Surrogate-model predictions

Compound  Functional  Remark  W_sep [J m-2]
monoclinic MoO2(10-1) on a tetragonal Y2BiO2(101) substrate  ML-estimated r2SCAN+rVV10  -  1.57
Pm-3m RuAl(100) on I4/mcm Cr5B3(112)  ML-estimated r2SCAN+rVV10  -  5.84
tetragonal SnO2(101) on a trigonal CaCd2Sb2(01-11) substrate  ML-estimated r2SCAN+rVV10  -  1.27
tetragonal SrO2(001) on a hexagonal GaN(10-10) substrate  ML-estimated r2SCAN+rVV10  -  0.74
rhombohedral Ti8C5(01-12) on a tetragonal Cu2HgSiTe4(001) substrate  ML-estimated r2SCAN+rVV10  this method failed a lab check: work of separation  2.01
α-Tl(0001) on a TiSi2(010) [Cmcm] substrate  ML-estimated r2SCAN+rVV10  -  1.65
Fm-3m Al(110) on P4/mmm TiAlN2(001) [rock salt (100)]  ML-estimated r2SCAN+rVV10  -  1.39
face-centered cubic Au(100) on a tetragonal FePt(100) substrate  ML-estimated r2SCAN+rVV10  -  3.52
trigonal PtSe2(0001) on an orthorhombic Ca3GeO(110) substrate  ML-estimated r2SCAN+rVV10  this method failed a lab check: work of separation  1.13
body-centered cubic Ta(110) on a CsCl-type TiRe(110) substrate  ML-estimated r2SCAN+rVV10  -  5.33
tetragonal W2B(101) on a tetragonal RbAgO(110) substrate  ML-estimated r2SCAN+rVV10  this method failed a lab check: work of separation  1.38
Amm2 KNbO3(010) on R-3c AlF3(10-14)  ML-estimated r2SCAN+rVV10  -  1.43